Surrogate-model predictions

CuAu-type InGaAs2, Co at an interstitial site paired with substitutional Na on the In site (Co_i–Na_In), atomically ordered alloy / surrogate HSE06 / binding energy (Na_In′ + Co_i^• ⇌ (Na_In-Co_i)^×, positive if bound) 1.34 eV
3C-SiC, substitutional Mg on the C site paired with substitutional Cl on the Si site (Mg_C–Cl_Si) / ML-HSE06 / binding energy (Cl_Si^•• + Mg_C^• ⇌ (Cl_Si-Mg_C)^•••, positive if bound) 2.6 eV